graphite/1L GeSe contact
functional: ML-r2SCAN+rVV10
unrelaxed interfacial cleavage energy: 0.37 J/m²